Output of a DFT surrogate.

## BaCaSnS3 (P-1)
ML-r2SCAN+rVV10 results
conduction-band effective mass along c: 0.68 m_0

## Y3AlSe6 (P3112)
ML-DFT (r2SCAN) results
ZPVE: 28.5 meV/atom